Learned estimates of DFT results

compound  space group  method  result
BaCaMgGa3Ni4  P63mc  ML-r2SCAN meta-GGA  mean atomic volume 18.7 Å3/atom
Au2Ge  Cmc21  ML-r2SCAN meta-GGA  E_coh with spin-orbit coupling 3.58 eV per atom